Surrogate-model predictions

crystal, method, remark, work of separation [J/m²]
La (001) in contact with SnO2-terminated cubic perovskite-type BaSnO₃ (001), ML-r2SCAN+rVV10, this method failed a lab check: a work of adhesion's change between two substrates, 2.74
R-3m RbNdO2(0001) on P42/nmc HfO2(101), ML-r2SCAN+rVV10, -, 0.51
ZrSiS (001) (P4/nmm)/Bi₂Ir₂O₇ (100) (Fd3̄m) interface, ML-r2SCAN+rVV10, -, 1.03
Ti₃AlN (100) (Pm3̄m)/Ti₂C (110) (Fd3̄m) interface, ML-r2SCAN+rVV10, -, 3.59
P63/mmc Dy(0001) on Immm K2PtS2(001), ML-r2SCAN+rVV10, this method failed a lab check: work of separation, 0.9
NdCd (111) (Pm3̄m)/Mo₂C (010) (Pbcn) interface, ML-r2SCAN+rVV10, -, 3.49
Au (100) (Fm3̄m)/Ti (101̄1) (P6₃/mmc) interface, ML-r2SCAN+rVV10, -, 4.26
ZrAl₃ (101) (I4/mmm)/KPrTe₂ (0001) (R3̄m) interface, ML-r2SCAN+rVV10, this method failed a lab check: work of separation, 0.44